Compound, Symmetry, System, Functional, Result
Cr2Ni3O6, "C2/m, No. 12", calculated at 300 K, ML-r²SCAN+U, isotopically pure lattice thermal conductivity 17.3 W/(m K)
BNaO8S2, "P2/c, No. 13", -, ML-r2SCAN, electronic permittivity 2.30
Au5PTa, "P4/mmm, No. 123", -, ML-r2SCAN, plasma frequency 4.53 eV
Co4Pt7Ti3, "I4/mmm, No. 139", (116) slab, ML-RPBE, adsorption energy of COOH by RPBE -1.12 eV
Zr2PoO6, Pbcn, -, ML-HSE06, electronic permittivity 5.09
Al6Mg2O11, "P21/c, No. 14", -, ML-DD-r²SCANH with spin-orbit coupling, predicted band gap 8.77 eV
Bi8Ni3Rh, "P2/m, No. 10", -, ML-r2SCAN, resistivity at 300 K 21.2 μΩ cm
H7Li3Ru, "P42/mnm, No. 136", (001) slab, ML-r2SCAN, surface energy 0.41 J/m²
CoGeNO, "P4/mmm, No. 123", -, ML-HSE06, predicted band gap 0.00 eV
aluminum arsenate (AlAsO4), "P-1, No. 2", "Al–O antisite pair, charge: 0", ML-r2SCAN, energy to exchange two nearby atoms 10.73 eV
K3MoO4, "P-43m, No. 215", calculated at 300 K, ML-r2SCAN, isotopically pure lattice thermal conductivity 1.12 W/(m K)
Fe5Al3Ge2, Cmcm, -, "ML-r²SCAN, quasi-harmonic to first order", mean linear thermal expansion at 300 K by r2SCAN 12.9 10⁻⁶/K